formula & functional & remark & electron barrier [eV] \\
\hline
monolayer SnSe2 on Cr(110) & ML-r2SCAN+rVV10 with HSE06 band edges & this method failed a lab check & 0.53 \\
1L ZrSe$_{2}$/Sb(01-12) interface & ML-r2SCAN+rVV10 with HSE06 band edges & this method failed a lab check & 0.23 \\
1L WS$_{2}$/NbC(100) interface & ML-r2SCAN+rVV10 with HSE06 band edges & this method failed a lab check & 0.23 \\
1L ZrSe$_{3}$/Sn(101) interface & ML-r2SCAN+rVV10 with HSE06 band edges & this method failed a lab check & 0.37 \\